Estimates for ideal, clean interfaces

With ML-r²SCAN+rVV10, we obtain for the aluminum (111)–TaN-terminated ε-Fe2N-type ditantalum nitride (10$\bar{1}$1) interface (remark: this method has passed no lab check, and failed one on pairs that react) a work of separation of 2.4 J/m².
Calculations on Fm-3m CaO(100) on I4122 CdAs2(100) with ML-r²SCAN+rVV10 yield a work of separation of 0.5 J/m².
With ML-r²SCAN+rVV10, we obtain for tetragonal Nb$_{21}$S$_{8}$ (100) on a trigonal platinum diselenide (0001) substrate a work of separation of 1.7 J/m².
Calculations on tetragonal Zr$_{3}$Te (110) on a cubic sodium bromide (100) substrate with ML-r²SCAN+rVV10 (remark: this method failed a lab check: work of separation) yield a work of separation of 0.6 J/m².
Calculations on fcc palladium (111) on a cubic TmAu (110) substrate with ML-r²SCAN+rVV10 yield a work of separation of 4 J/m².
With ML-r²SCAN+rVV10, we obtain for Fm-3m ScSe(100) on Pm-3m LaZn(111) a work of separation of 1 J/m².
Calculations on L12 trinickel silicide (110) on a cubic titanium nitride (100) substrate with ML-r²SCAN+rVV10 yield a work of separation of 2.8 J/m².
With ML-r²SCAN+rVV10, we obtain for Pnma Pt2Ge3(100) on R-3m BaSiF6(11-20) (remark: this method failed a lab check: work of separation) a work of separation of 0.4 J/m².
With ML-r²SCAN+rVV10, we obtain for A15 trichromium silicide (110) on a tetragonal silver indium selenide (101) substrate (remark: this method failed a lab check: work of separation) a work of separation of 2.8 J/m².
Calculations on orthorhombic hafnium pentatelluride (010) on a zinc-blende beryllium telluride (111)B substrate with ML-r²SCAN+rVV10 (remark: this method failed a lab check: work of separation) yield a work of separation of 0.2 J/m².
With ML-r²SCAN+rVV10, we obtain for cubic YPo (100) on a cubic MgSe$_{2}$ (110) substrate (remark: this method failed a lab check: work of separation) a work of separation of 2 J/m².
Calculations on tetragonal titanium trialuminide (001) on a bcc tantalum (100) substrate with ML-r²SCAN+rVV10 yield a work of separation of 3.8 J/m².
Calculations on AuCu3-type TmIn$_{3}$ (100) on a cubic hafnium nitride (100) substrate with ML-r²SCAN+rVV10 yield a work of separation of 2.3 J/m².
With ML-r²SCAN+rVV10, we obtain for Fm-3m Ac(111) on P-6m2 NbN(10-10) a work of separation of 2.7 J/m².
With ML-r²SCAN+rVV10, we obtain for orthorhombic bismuth indate (010) on an orthorhombic zinc orthostannate (100) [spinel (110)] substrate a work of separation of 1.9 J/m².
With ML-r²SCAN+rVV10, we obtain for cubic ZrIr$_{3}$ (100) on a rutile iridium oxide (101) substrate a work of separation of 4.3 J/m².